Estimated by a model fitted to DFT

According to estimated r²SCAN+rVV10, a P4/mmm PdHg(110)/Immm CsS(101) junction (remark: this method failed a lab check: work of separation) has an interface separation energy of 0.45 J/m².
According to estimated r²SCAN+rVV10, a Fm3̄m Al(100)/P6₃/mmc Ti(101̄0) junction has an interface separation energy of 3.64 J/m².
According to estimated r²SCAN+rVV10, a P4₂/n Hf₃Ge(100)/P6₃/mmc Ti(0001) junction has an interface separation energy of 3.89 J/m².
According to estimated r²SCAN+rVV10, a Sr(001) coating on baddeleyite-type ZrO₂(001) (remark: this method failed a lab check: a work of adhesion's change between two substrates) has a work of interfacial separation per unit area of 1.35 J/m².
At the estimated r²SCAN+rVV10 level, a Fm3̄m Au(100)/R3̄m Bi₂Te₂Se(0001) junction (remark: this method failed a lab check: work of separation) shows an interface separation energy of 0.92 J/m².
At the estimated r²SCAN+rVV10 level, P63/mmc Cr2AlC(0001) on Pnma SrCO3(100) (remark: this method failed a lab check: work of separation) shows an interface separation energy of 1.26 J/m².
At the estimated r²SCAN+rVV10 level, a Pnma TiSi(001)/C222₁ BaNb₂O₆(010) junction (remark: this method failed a lab check: work of separation) shows an interface separation energy of 1.11 J/m².
At the estimated r²SCAN+rVV10 level, an I4₁/amd WB(001)/Pa3̄ RuTe₂(110) junction (remark: this method failed a lab check: work of separation) shows an interface separation energy of 1.91 J/m².